formula	space group	method	result
amorphous Si60Mg40 oxynitride with 28% N	-	an ML model of a learned potential	density 2.72 g/cm³
monoclinic VB₂O₄	No. 9	ML-optB86b-vdW	predicted band gap 1.49 eV